Approximate values from a learned model for materials that may not exist.

ML-HSE06 hybrid DFT predicts that amorphous Al0.42Mg0.3Si0.28O1.49 (remark: a learned potential made the glass) has a predicted gap with tail states of 5.23 eV.
ML-r2SCAN meta-GGA gives a single Ta ↔ Mo site swap in TaMo7 (Im-3m, No. 229) (charge: 0) an energy to exchange two nearby atoms of 0.03 eV.
ML-DD-RSH-CAM with spin-orbit coupling gives Al8Ge2As3PSe2 (I-4) a predicted band gap of 1.83 eV.
ML-r2SCAN meta-GGA predicts that SrScGe4N7 (P63mc, No. 186) has a static dielectric constant of 16.7.
ML-r²SCAN+rVV10 with HSE06 band edges predicts that Nb(110) on thortveitite-structured Y2Si2O7(110) has an electron barrier of 1.79 eV.
ML-r²SCAN+rVV10 gives Al3NiSeS4 (C2/c, No. 15) (evaluated at temperature T = 300 K) an isotopically pure lattice thermal conductivity of 4.7 W/(m K).
ML-r²SCAN+rVV10 with HSE06 band edges gives substitutional N on the Sb site (N_Sb) in gallium antimonide (P63mc, No. 186) (at the allowed chemical potentials that minimize its formation energy) (remark: further charges may be stable) a formation energy with Fermi level in mid gap of 2.29 eV.
ML-r2SCAN meta-GGA predicts that GdAl2P3 (Cmc21) has a shear modulus of 38.6 GPa.